Calculated results with some random noise added

{"compound": "monoclinic HfO2", "system": "F on O's site next to Si on Hf's site", "method": "approximate HSE06", "binding energy for all-neutral constituents [eV]": 1.63}